Properties predicted by machine learning for possibly hypothetical materials (not first-principles results).

ML-r2SCAN shifted to the HSE06 gap run on MgGa₂GeO₆ (R3) finished: reciprocal dispersive power = 51
ML-r2SCAN shifted to the HSE06 gap run on InTlUO6 (C2) finished: reciprocal dispersive power = 16
ML-r2SCAN shifted to the HSE06 gap run on Pr₃Si₂S₈Cl (C2/c) finished: reciprocal dispersive power = 18
ML-r2SCAN+rVV10 shifted to the HSE06 gap run on C₈H₆Cl₂HgN₄ (P2/c) finished: reciprocal dispersive power = 22
ML-r2SCAN shifted to the HSE06 gap run on BaCa₃O₄ (Pm3̄m) finished: reciprocal dispersive power = 32
ML-r2SCAN shifted to the HSE06 gap run on Zn₂SeS (I4̄2d) finished: reciprocal dispersive power = 14
ML-r2SCAN+rVV10 shifted to the HSE06 gap run on NaIn(IO₃)₄ (P1̄) finished: reciprocal dispersive power = 26
ML-r2SCAN+rVV10 shifted to the HSE06 gap run on YRbSnCl₆ (P4/mcc) finished: reciprocal dispersive power = 20
ML-r2SCAN shifted to the HSE06 gap run on BaYO(BO₃) (Amm2) finished: reciprocal dispersive power = 51
ML-r2SCAN shifted to the HSE06 gap run on KLiTcCl₆ (P3̄1c) finished: reciprocal dispersive power = 15
ML-r2SCAN+rVV10 shifted to the HSE06 gap run on Rb3CaMn2Cl9 (P-3m1) finished: reciprocal dispersive power = 44
ML-r2SCAN shifted to the HSE06 gap run on ThV2O7·2H2O (P-1) finished: reciprocal dispersive power = 29
ML-r2SCAN shifted to the HSE06 gap with spin–orbit coupling run on GdAlTeO6 (P-31c) finished: reciprocal dispersive power = 49
ML-r2SCAN shifted to the HSE06 gap run on Ba2AgO2F (R-3m) finished: reciprocal dispersive power = 21
ML-r2SCAN+rVV10 shifted to the HSE06 gap run on Eu3(AsO4)Br3 (R3m) finished: reciprocal dispersive power = 15
ML-r2SCAN+U shifted to the HSE06 gap run on Fe2F5 (C2/c) finished: reciprocal dispersive power = 14